Ti₃Te₂Al₄ (C2/m, monoclinic) by ML-DFT-r2SCAN => longitudinal wave speed cL 5.61 km s⁻¹
YNi₂Si₂ (I4/mmm, tetragonal) by ML-DFT-r2SCAN => longitudinal wave speed cL 6.52 km s⁻¹
Y₆ZrFe₅ (Immm, orthorhombic) by ML-DFT-r2SCAN => longitudinal wave speed cL 4.06 km s⁻¹
B3Ni2Au (P4/mmm) by ML-DFT-r2SCAN => longitudinal wave speed cL 5.67 km s⁻¹
SrMgAgCo (P1, triclinic) by ML-DFT-r2SCAN => longitudinal wave speed cL 3.63 km s⁻¹
Ba₆Co₁₁Ga₂O₂₆ (P-3m1, trigonal) by ML-r2SCAN+U => longitudinal wave speed cL 5.38 km s⁻¹
Ti₂HfTe₆ (C2/m, monoclinic) by ML-r2SCAN+rVV10 => longitudinal wave speed cL 2.84 km s⁻¹
SeRu2B2 (Fddd) by ML-DFT-r2SCAN => longitudinal wave speed cL 5.99 km s⁻¹